* Dy2Tc2S7 (Fd-3m): ML-r2SCAN (remark: 4f levels left out) predicted dE_g/d ln V 1.96 eV